Values estimated by a neural network for known or invented materials.

compound & symmetry & method & integrated IR intensity (strongest peak) [km/mol] \\
\hline
Rb2PSe5 & P-1 & ML-r2SCAN+rVV10 and r2SCAN & 296 \\